Estimated by a model fitted to DFT

| formula | functional | remark | interfacial work of separation [J/m²] |
|---|---|---|---|
| full-Heusler Co2FeAl(100) on top of cubic perovskite KMgH3(100) | ML-r²SCAN+rVV10 | this method failed a lab check: work of separation | 0.64 |
| face-centered cubic Rh(100) on top of orthorhombic KCuO2(010) | ML-r²SCAN+rVV10 | this method failed a lab check: work of separation | 0.43 |
| hexagonal Ru(0001) on top of orthorhombic AuSn4(010) | ML-r²SCAN+rVV10 | - | 2.77 |
| Fm-3m Pt(110) on I4/mmm Bi2O2Te(103) | ML-r²SCAN+rVV10 | this method failed a lab check: work of separation | 2.2 |
| body-centered cubic Ta(111) on top of H-phase Ti2AlN(0001) | ML-r²SCAN+rVV10 | - | 4.31 |
| Pm-3m TiIr3(100) on P-43m Cu3TaS4(100) | ML-r²SCAN+rVV10 | this method failed a lab check: work of separation | 2.09 |
| tetragonal TiAl(101) on top of cubic LaRu2(110) | ML-r²SCAN+rVV10 | - | 3.73 |
| cubic Laves phase YRh2(100) on top of orthorhombic ZrSi(010) | ML-r²SCAN+rVV10 | - | 3.87 |
| F-43m BeS(110) on F-43m AlAs(110) | ML-r²SCAN+rVV10 | - | 0.27 |
| rhombohedral Y2C(10-14) on top of hexagonal Ti2GaC(0001) | ML-r²SCAN+rVV10 | - | 2.68 |
| D0a Cu3Al(001) on top of cubic SrO(100) | ML-r²SCAN+rVV10 | this method failed a lab check: work of separation | 0.92 |
| tetragonal V3B2(110) on top of cubic CdS(110) | ML-r²SCAN+rVV10 | this method failed a lab check: work of separation | 2.9 |
| monoclinic Ti8Se3(20-1) on top of cubic TaC(100) | ML-r²SCAN+rVV10 | - | 3.53 |
| orthorhombic PtSi(100) on top of orthorhombic Li2PdO2(011) | ML-r²SCAN+rVV10 | this method failed a lab check: work of separation | 1.61 |
| tetragonal Sr2TiO4(110) on top of tetragonal AgTcO4(101) | ML-r²SCAN+rVV10 | - | 1.13 |
| hexagonal Hf(10-11) on top of hexagonal Mg(0001) | ML-r²SCAN+rVV10 | - | 2.32 |